According to ML-r²SCAN, a neutral Zr vacancy defect (VZr) in Zr4ScTaP3Au (P4mm) (in the zirconium-rich limit) has an energy of formation of 2.58 eV.
At the ML-r²SCAN+rVV10 level, a neutral In vacancy defect (VIn) in Ca2In2S5 (P-3m1) (in the indium-rich limit) shows an energy of formation of 3.61 eV.
According to ML-r²SCAN, a neutral Se vacancy defect (Va(Se)) in V3Se2 (R32) (in the selenium-rich limit) has an energy of formation of 3.91 eV.
At the ML-r²SCAN level, a neutral Nb vacancy defect (VNb) in monoclinic Nb12WO33 (in the niobium-rich limit) shows an energy of formation of 12.71 eV.